{"formula": "PdPtCu6", "sg": "P4/mmm", "xc": "ML-r²SCAN", "ratio of bulk modulus to shear modulus": 3.2}
{"formula": "Ag4BiPd3", "sg": "I4/mmm", "xc": "ML-r²SCAN", "ratio of bulk modulus to shear modulus": 4.5}
{"formula": "NV3", "sg": "Pm-3n", "xc": "ML-r²SCAN", "ratio of bulk modulus to shear modulus": 2.1}
{"formula": "Co3IrP4", "sg": "P2/m", "xc": "ML-r²SCAN", "ratio of bulk modulus to shear modulus": 1.9}
{"formula": "Nb5Ta2W", "sg": "I4/mmm", "xc": "ML-r²SCAN", "ratio of bulk modulus to shear modulus": 5.2}
{"formula": "N2RuSr2", "sg": "I4/mmm", "xc": "ML-r²SCAN", "ratio of bulk modulus to shear modulus": 1.9}
{"formula": "AgMnS2", "sg": "Cm", "xc": "ML-r²SCAN", "ratio of bulk modulus to shear modulus": 3.9}
{"formula": "In3RuSn2Zr3", "sg": "P-62m", "xc": "ML-r²SCAN", "ratio of bulk modulus to shear modulus": 2.7}
{"formula": "F8NdO8Pr7", "sg": "P4/nmm", "xc": "ML-r²SCAN", "ratio of bulk modulus to shear modulus": 2.3}
{"formula": "Ba3Hf2V4Ga2Ag3", "sg": "P-42m", "xc": "ML-r²SCAN", "ratio of bulk modulus to shear modulus": 2.1}
{"formula": "BC4Zr5", "sg": "R-3m", "xc": "ML-r²SCAN", "ratio of bulk modulus to shear modulus": 1.4}
{"formula": "Li6Hf7ZrF38", "sg": "C2/c", "xc": "ML-r²SCAN", "ratio of bulk modulus to shear modulus": 1.8}
{"formula": "Co2Hf2In5Sn2", "sg": "P2/m", "xc": "ML-r²SCAN", "ratio of bulk modulus to shear modulus": 1.9}
{"formula": "Al8Cr4Ho", "sg": "I4/mmm", "xc": "ML-r²SCAN", "ratio of bulk modulus to shear modulus": 1.13}
{"formula": "Al6HfLa2Zn", "sg": "P4mm", "xc": "ML-r²SCAN", "ratio of bulk modulus to shear modulus": 1.6}
{"formula": "In2MgY", "sg": "I-42m", "xc": "ML-r²SCAN", "ratio of bulk modulus to shear modulus": 1.6}